Approximate values from a learned model for real and hypothetical materials (not calculations):

Compound	Symmetry	Functional	Poisson ratio
Au-Ir-Sn compound AuIr6Sn	No. 187	ML-r2SCAN	0.362
BiZnGaO4 (bismuth zinc gallium oxide)	No. 74	ML-r2SCAN	0.348
V2PtNi9	P4/mmm	ML-r2SCAN	0.313
CaNi2O3 (calcium nickel oxide)	No. 164	ML-r²SCAN+U	0.265